Rough figures, taken from calculations and perturbed at random.

The approximate r2SCAN (VASP, relaxed, force limit: 0.045) prediction for the electron barrier height shift of P in a void on the film side of the a-Ni0.50Si0.50/Si interface (sample 3, site 2, coordinated by 1 Ni and 6 Si) is about -0.35 eV.
[approximate r2SCAN+rVV10 with HSE06 band edges] The conduction band step from the substrate to the film for GaSb (110) covered by KSmS2 (10-14) (remark: 4f levels left out) is about 0.62 eV.
For H as an interstitial at the interface of Ge on Si(001) (1.69×10¹⁴ per cm²), the energy change on moving the impurity from bulk silicon to the interface at the approximate r²SCAN level of theory is 0.0 eV.
In the approximate r2SCAN+rVV10 description of P-4m2 InGaAs2(112) [zincblende (110)] on Cmcm InVO4(001), the interface separation energy is 1.02 J/m2.
For the E(impurity in Si0.5Ge0.5) − E(impurity in Si) for P in place of Ge or Si at the interface of Si0.5Ge0.5 on Si(001) (1.69×10¹⁴ per cm²) (remark: the alloy is an ordered stand-in), the approximate r²SCAN value is 0.08 eV.
Approximate HSE predicts the segregation energy from bulk In0.5Ga0.5As for the Ge-for-Ga or Ge-for-In substitution at the heterointerface of In0.5Ga0.5As on (001)-oriented InP (sheet concentration of 1.43×10¹⁴ atoms/cm²) to be 0.01 eV.
For Ru (0001) on top of HfO2 (110) (polar orthorhombic hafnia structure) (remark: this method failed a lab check: a work of adhesion's change between two substrates), the approximate r2SCAN+rVV10 work of interfacial separation per unit area is about 1.96 J/m2.
Our approximate r2SCAN+rVV10 with HSE06 band edges estimate of the valence band step from the top layer to the bottom layer for a vertical Bi2Se3/MoSi2N4 heterostructure of monolayers (remark: this method failed a lab check: barrier for holes) is 0.0 eV.
Note that the approximate HSE interstitial site energy at the interface, referenced to the main interface site for Cl as an interstitial at the interface of In0.5Al0.5As on In0.5Ga0.5As(001) (1.44×10¹⁴ per cm²) is 0.00 eV.
With approximate r2SCAN with hybrid band edges, the valence band step from the insulator to the semiconductor for an a-Hf0.8B0.2O1.9/GaN gate stack (remark: a learned potential made the glass) is 1.64 eV.
The approximate HSE binding energy of the complex for neutral pair from neutral constituents (positive if bound) for the Ga–H complex (Ga(Cd)–H(i)) in zinc-blende cadmium telluride (F-43m, #216) is 1.9 eV.
In the approximate r2SCAN+rVV10 with HSE06 band edges description of a vertical W0.25Mo0.75Te2/PtSTe heterostructure of monolayers, the conduction band step from the bottom layer to the top layer is about -0.3 eV.
In approximate r2SCAN with HSE06 band edges, the p-SBH associated with the ZrSi2/CdSe (0001) interface (remark: this method failed a lab check: a barrier's change between two contacts on one III–V crystal; this method failed a lab check: a barrier's change between two nitrides or other such compounds on Si or Ge) is 2.24 eV.
